Estimated by a model fitted to DFT

Crystal	Space group	System	Theory	Result
Al2O3	-	+2 state of Te_O bound to a nearest-neighbour O vacancy, corundum	estimated r2SCAN	hopping barrier for long-range diffusion 3.41 eV
WS2	-	Sn_int with charge +2, bulk 2H	estimated r2SCAN	kinetic barrier to long-range diffusion 1.46 eV
InGaZnO4	-	+3 state of the Co interstitial, ordered crystalline	ML-estimated r2SCAN	long-range migration barrier 1.25 eV
ZrO2	P21/c	Co_int in charge state +3, monoclinic	ML-predicted r2SCAN	migration barrier 3.52 eV
SiC	P63mc	Ti migration by the vacancy mechanism, 4H, on C's site, paired with a vacancy of C, charge +2	ML-r2SCAN	rate-limiting migration barrier 5.32 eV
SnO2	-	Br interstitial with charge -1, rutile	ML-predicted HSE06	hopping barrier for long-range diffusion 0.36 eV
TaN	P-6m2	Sn migration by the vacancy mechanism, WC-type, on Ta's site, paired with a vacancy of Ta	ML-estimated r2SCAN	migration barrier 3.64 eV
TiO2	P42/mnm	Cu hopping via vacancies, rutile, on Ti's site, paired with a vacancy of Ti, charge -6	estimated r2SCAN	hopping barrier for long-range diffusion 1.53 eV
TaC	Fm-3m	Cu_C bound to a nearest-neighbour C vacancy, rock-salt	ML-predicted r2SCAN	rate-limiting migration barrier 3.78 eV
InGaAs2	P-4m2	Mo migration by the interstitial mechanism, ordered zinc-blende, charge +4	ML-predicted r2SCAN	hopping barrier for long-range diffusion 1.33 eV
AlN	P63mc	interstitial Fe atom [+3], wurtzite	ML-estimated r2SCAN	migration energy 2.07 eV
zinc-blende BAs	-	Pt interstitial in charge state 0	ML-predicted r2SCAN	kinetic barrier to long-range diffusion 1.18 eV
Ge	-	Si_Ge bound to a nearest-neighbour Ge vacancy, q = 0, diamond-cubic	estimated HSE06	hopping barrier for long-range diffusion 1.1 eV
HfSiO4	I41/amd	Sc interstitial in the +3 charge state, zircon-type	ML-predicted r2SCAN	energy barrier for diffusion (excluding formation) 0.75 eV
ZnSe	-	Ti interstitial [+3], zinc-blende	ML-predicted r2SCAN	migration barrier 1.44 eV
rhombohedral YOF	-	N(i)^+3	ML-estimated r2SCAN	hopping barrier for long-range diffusion 1.11 eV
LaAlO3	-	Zr interstitial, q = +4, rhombohedral	surrogate r2SCAN	migration energy 2.93 eV
wurtzite ZnO	-	interstitial Ag atoms in charge state +2	surrogate r2SCAN	migration energy 0.58 eV
Ga2O3	C2/m	vacancy-mediated Sb diffusion, β-phase, on Ga's site, paired with a vacancy of Ga, charge -3	ML-r2SCAN	rate-limiting migration barrier 2.45 eV
ZnTe	-	diffusing Co interstitials with charge 0, zinc-blende	surrogate r2SCAN	migration enthalpy 0.28 eV
bixbyite Sc2O3	-	diffusing B interstitials [+1]	surrogate r2SCAN	rate-limiting migration barrier 1.48 eV
β-Si3N4	-	-2 state of the interstitial Ge atom	estimated HSE06	diffusion barrier 0.41 eV
fluorite CaF2	-	+1 state of Ga in interstitial configuration	ML-estimated r2SCAN	migration barrier 1.15 eV
MoS2	P63/mmc	+2 state of Te interstitial, bulk 2H	ML-estimated HSE06	long-range migration barrier 1.1 eV